Surrogate-model predictions

According to estimated r2SCAN+rVV10, a P63/mmc Ti(10-10)/Cmce CoGe2(110) junction has an ideal work of separation of 4.5 J/m2.

At the estimated r2SCAN+rVV10 level, a P6/mmm LaZn5(0001)/P4/mmm MnPt(110) junction shows an ideal work of separation of 3.2 J/m2.

According to estimated r2SCAN+rVV10, a Fm-3m NiSi2(111)/P6/mmm SrAg5(0001) junction has an ideal work of separation of 2 J/m2.

According to estimated r2SCAN+rVV10, a Pnma ZrGe(010)/P2/c YTaO4(001) junction (remark: this method failed a lab check: work of separation) has an ideal work of separation of 1.5 J/m2.

At the estimated r2SCAN+rVV10 level, Fdd2 Ba3P4(010) on Pna21 ZnCl2(100) shows an ideal work of separation of 1.2 J/m2.

According to estimated r2SCAN+rVV10, a R-3m LiRhO2(10-14)/C2/m Lu2Si2O7(010) junction has an ideal work of separation of 1.4 J/m2.

According to estimated r2SCAN+rVV10, a P42/mnm MoO2(101)/Im-3m Nb(110) junction has an ideal work of separation of 3.8 J/m2.

According to estimated r2SCAN+rVV10, I4/mmm ZrH2(101) on P63mc BeO(10-10) (remark: this method failed a lab check: work of separation) has an ideal work of separation of 0.9 J/m2.

According to estimated r2SCAN+rVV10, a Pm-3m LaMg(100)/P4/mmm PdHg(101) junction has an ideal work of separation of 2.5 J/m2.

According to estimated r2SCAN+rVV10, a Pmmn RuB2(001)/R-3m RbPrSe2(10-14) junction (remark: this method failed a lab check: work of separation) has an ideal work of separation of 1.6 J/m2.

At the estimated r2SCAN+rVV10 level, a Pnma SrY2O4(001)/P21/m TiS3(001) junction shows an ideal work of separation of 0.5 J/m2.

At the estimated r2SCAN+rVV10 level, a Fm-3m Ir2P(111)/P4/mmm FePt(101) junction shows an ideal work of separation of 3.2 J/m2.

At the estimated r2SCAN+rVV10 level, a Pm-3m ScPt(111)/Pnma YCuS2(001) junction (remark: this method failed a lab check: work of separation) shows an ideal work of separation of 1.2 J/m2.

According to estimated r2SCAN+rVV10, a P6/mmm AlB2(10-12)/Fm-3m Co(111) junction has an ideal work of separation of 3.9 J/m2.

At the estimated r2SCAN+rVV10 level, Pm-3n Nb3Au(100) on I-42d MgGeP2(001) (remark: this method failed a lab check: work of separation) shows an ideal work of separation of 3.4 J/m2.

According to estimated r2SCAN+rVV10, a Fd-3m SrPd2(100)/I-4 Cu2ZnSnS4(001) junction (remark: this method failed a lab check: work of separation) has an ideal work of separation of 2.8 J/m2.